All results below come from a machine-learned surrogate that estimates what the named method would give; none is a calculation or measurement. Some random noise has been added.

The film-substrate work of separation (including relaxation, with the impurity remaining on the surface where it is more stable) that estimated r2SCAN+rVV10 assigns to NiAl(110)/CoSi(001) (FeSi structure) with Cl at an areal density of 7.8 nm^-2 between film and substrate (remark: this method has passed no lab check, and failed one on pairs that react) is about 0.90 J/m2.
The film-substrate work of separation (including relaxation, with the impurity remaining on the surface where it is more stable) obtained with estimated r2SCAN+rVV10 for Sn(100) on Sc-ended aluminium diboride-type ScB2(0001) with H at an areal density of 13.5 nm^-2 where the two meet (remark: this method has passed no lab check, and failed one on pairs that react) is 0.93 J/m².
The estimated r2SCAN+rVV10 value of the work of adhesion (energy per area to part the interface into relaxed surfaces, leaving the impurity where the energy is lower) for the In(101)/HfC(001) (rock salt structure) stack with N at 8.5 atoms per nm² between the layers (remark: this method has passed no lab check, and failed one on pairs that react) is 1.2 J/m2.
With estimated r2SCAN+rVV10, the separation energy per unit area (after relaxation, impurity kept on the side that minimizes the energy) for a layer of Au(001) on a substrate of rock salt-type MgO(001) with Al impurities at 3.8e14 cm⁻² sandwiched between them (remark: this method failed a lab check: a work of adhesion's change between two substrates) is 0.9 J/m².
The short answer is that the estimated r2SCAN interfacial work of separation for the interface between Co(0001) and TiN(110) (rock salt structure) containing S at a coverage of 0.33 ML (remark: not checked against measurements) is about 1.7 J/m².
